| formula | symmetry | system | method | work function φ [eV] |
|---|---|---|---|---|
| Nb3C2 | R-3c | (10-11) surface | ML-r2SCAN meta-GGA | 3.28 |
| calcium copper germanide Ca₃Cu₄Ge₄ | #71 | (130) surface plane | ML-r2SCAN meta-GGA | 3.65 |
| scandium manganese silicide ScMn₂Si₂ | #139 | (001) surface plane | ML-r2SCAN meta-GGA | 3.32 |
| LiY₆InAg₃Sn | #119 | (101) surface plane | ML-DFT (PBEsol) | 3.21 |